Surrogate-model predictions

| compound | theory | remark | interfacial work of separation [J m⁻²] |
|---|---|---|---|
| nickel(001)/dititanium nitride (110) interface | ML-r²SCAN+rVV10 | this method has passed no lab check, and failed one on pairs that react | 4.22 |
| film of A15 Nb3Au(111) on monoclinic PrCuS2(001) | ML-r²SCAN+rVV10 | this method failed a lab check: work of separation | 2.35 |
| film of cubic SrHg(111) on rhombohedral La4Ti3O12(0001) | ML-r²SCAN+rVV10 | this method failed a lab check: work of separation | 1.63 |
| film of orthorhombic titanium monosilicide (210) on hexagonal tungsten carbide (11-20) | ML-r²SCAN+rVV10 | - | 4.03 |
| film of orthorhombic iridium monosilicide (101) on hexagonal molybdenum diselenide (0001) | ML-r²SCAN+rVV10 | this method failed a lab check: work of separation | 0.52 |
| tantalum(110)/calcium molybdate (112) interface | ML-r²SCAN+rVV10 | this method failed a lab check: a work of adhesion's change between two substrates | 2.14 |
| Pmmn CuTe(001) on I41/amd TbPO4(110) | ML-r²SCAN+rVV10 | this method failed a lab check: work of separation | 0.23 |
| film of fcc palladium(100) on tetragonal pentamolybdenum trisilicide (100) | ML-r²SCAN+rVV10 | - | 4.59 |